# Properties predicted by machine learning for known or invented materials

La2O2S (01-11) (P-3m1) grown on InGaSb2 (001) (P-4m2) [zincblende (100)] by ML-r2SCAN+rVV10 (remark: this method failed a lab check) → work of separation 0.63 J/m²
PtRu/a-ZrO2 by ML-r²SCAN (remark: a learned potential made the glass) → unrelaxed work of separation 1.81 J/m²